# Machine-learning estimates for real and hypothetical materials (not simulated directly)

Task: estimate the ML-r2SCAN result for the Er3Si5/diamond (001) interface.
Answer: interface energy 3.60 J/m²

Q: What does ML-r2SCAN give for orthorhombic Ti3Ir [Pmm2]?
A: The formation energy is -0.56 eV/atom.

Task: estimate the ML-r2SCAN result for W with Pd in solid solution (750 K).
Answer: free energy of segregation to grain boundaries -1.48 eV

Task: estimate the ML-r2SCAN result for orthorhombic ordered LaGe0.5Sn1.5 [Pmm2].
Answer: estimated band gap 0.00 eV

Q: What does ML-r2SCAN give for trigonal Ca3TeSe4 [P-31m]?
A: The electronic permittivity by r2SCAN is 7.43.

Q: What does ML-r2SCAN give for hexagonal CdMn4N3 [P63/mmc]?
A: The estimated band gap is 0.00 eV.

Task: estimate the ML-r²SCAN+rVV10 result for a dilute N substitutional (NC) in hexagonal C [P63/mmc].
Answer: heat of solution from its element 1.02 eV

Task: estimate the ML-r²SCAN+rVV10 result for cubic LaTe (100) on C15 ScNi2 (110) (remark: this method failed a lab check).
Answer: work of separation 2.03 J/m²

Q: What does ML-HSE06 give for trigonal Mg5CdTe6 [P31m]?
A: The estimated band gap is 2.83 eV.

Task: estimate the ML-r2SCAN result for Sr and Sn on each other's sites in hexagonal Sr5Sn3S12 [P-62m] (charge: 0).
Answer: energy to exchange two nearby atoms 1.86 eV

Task: estimate the ML-r²SCAN+rVV10 result for Tl3LaS3 [R-3].
Answer: estimated band gap 1.91 eV

Task: estimate the ML-r²SCAN+U result for a neutral La vacancy (VLa) in cubic LaMn3Al4O12 [Im-3] (μ_La at the La-rich limit).
Answer: formation energy 12.94 eV

Q: What does an ML model of the study of adsorption in HSE06 (starting from r²SCAN's structures) give for the (110) surface of Co2BeCu [Fm-3m]?
A: The adsorption energy of HCOO by HSE06 is -1.98 eV.

Q: What does ML-HSE06 give for cubic NbRuOsAl [F-43m]?
A: The estimated band gap is 0.34 eV.

Task: estimate the ML-HSE06 + spin-orbit coupling result for In0.6875Al0.3125As0.3125P0.6875/In0.25Ga0.75As0.9375P0.0625 on Si0.3125Ge0.6875(001) (remark: this method failed a lab check).
Answer: electron barrier from the first layer into the second -0.33 eV

Task: estimate the ML-r²SCAN+rVV10 result for rhombohedral Sn2SbTe [R-3m].
Answer: formation energy -0.12 eV/atom